Surrogate-model predictions

Q: What does ML-predicted r2SCAN+rVV10 give for the Pt<sub>3</sub>Sn(111)/scandium diboride (10−11) (aluminium diboride type) interface (remark: this method has passed no lab check, and failed one on pairs that react)?
A: The work of separation is 3.21 J/m².

Task: estimate the ML-predicted r2SCAN+rVV10 result for the sodium azide (01-12)/Si<sub>3</sub>Ge(210) [diamond structure (310)] interface.
Answer: work of separation 0.74 J/m²

Task: estimate the ML-predicted r2SCAN+rVV10 result for the Nb<sub>4</sub>O<sub>5</sub>(201)/magnesium germanide (110) interface (remark: this method failed a lab check: work of separation).
Answer: work of separation 1.56 J/m²

Q: What does ML-predicted r2SCAN+rVV10 give for the hexagonal carbon(0001)/V<sub>8</sub>N(100) interface?
A: The work of separation is 1.8 J/m².